Surrogate-model predictions

MgAl₂O₄ (110) with a BaMoO₃ (110) overlayer; ML-estimated r²SCAN+rVV10 (remark: this method failed a lab check: work of separation); interfacial work of separation: 2.74 J/m²
Sr (111) deposited on Al₂O₃ (01−12) (corundum type); ML-estimated r²SCAN+rVV10 (remark: this method failed a lab check: a work of adhesion's change between two substrates); interfacial work of separation: 1.02 J/m²
TiW (110) [bcc (110)] with a Pd₇Se₄ (010) overlayer; ML-estimated r²SCAN+rVV10; interfacial work of separation: 3.92 J/m²
LaAsTe (100) with a Mo (110) overlayer; ML-estimated r²SCAN+rVV10 (remark: this method failed a lab check: work of separation); interfacial work of separation: 2.07 J/m²
Zn (0001) deposited on X2 oxyorthosilicate-type Y₂SiO₅ (−111); ML-estimated r²SCAN+rVV10 (remark: this method failed a lab check: a work of adhesion's change between two substrates); interfacial work of separation: 0.75 J/m²
tetragonal ZrO₂ (100) with a GdTaO₄ (001) overlayer; ML-estimated r²SCAN+rVV10; interfacial work of separation: 1.63 J/m²
P4/mmm MnPt(110) on Fm-3m SrO(100); ML-estimated r²SCAN+rVV10 (remark: this method failed a lab check: work of separation); interfacial work of separation: 1.08 J/m²
R-3m Pt3Te4(0001) on P4/nmm LaOCl(001); ML-estimated r²SCAN+rVV10 (remark: this method failed a lab check: work of separation); interfacial work of separation: 0.23 J/m²